Estimates, from a fitted model

# ML-estimated band gap E_g [electron-volts]; ML-estimated temperature of fusion [K]
CaSm2O4 (I4/mmm), 5.2 2400
Ga2Re (Fddd), 0.37 1600
Cu2CdGeS3.8Se0.2, 1.9 1200
Ag2Te3Ru3O16, 1.2 1200
Mg(LaO3)2, 4.2 1900
La1.75Ba0.25NiO4, 3.5 2100
Sn0.85Ca0.15Se, 0.78 1100
Ga1.1Cu1.8Se1.2, 1.4 960